orthorhombic Ni2TiLa2 [Immm] by ML-r2SCAN meta-GGA => estimated VBM–CBM gap 0.0 eV
monoclinic HfGeTe6 [C2/m] by ML-r2SCAN+rVV10 (remark: without LO-TO splitting) => highest optical phonon frequency at Γ 216 cm-1
cubic Al3InSb4(210) surface [P-43m], from the bulk band edges by ML-r2SCAN+rVV10 => ionisation energy 4.9 eV
amorphous Nb67Ta33 oxide by ML-r2SCAN meta-GGA (remark: a learned potential made the glass) => total dielectric constant (electronic + ionic) 22
tetragonal MoCaO4 [I4_1/a], oxygen self-interstitial (O_i), at the chemical potential limit most favorable to the defect by ML-r2SCAN with HSE06 band edges (remark: further charges may be stable) => energy of defect formation with the Fermi level at the gap centre 2.8 eV
KTm(SO4)2·H2O [P3121] by ML-r2SCAN meta-GGA => effective hole mass 17 m₀
amorphous Se56Al27Sr17 oxide by an ML model of a learned potential => mass per unit volume 3.6 g/cc
trigonal MgLiNaSe2 [P3m1] by ML-HSE06 hybrid DFT => optical dielectric constant 4.2